Crystal  Space group  Method  Remark  Result
amorphous Ge15Sb9Ga12Se64  -  ML-r2SCAN+D3  a learned potential made the glass  ΔE$_{f}$ -0.30 eV per atom
In2V2O7  P1  ML-r2SCAN+U  -  effective mass (holes) 3.6 m0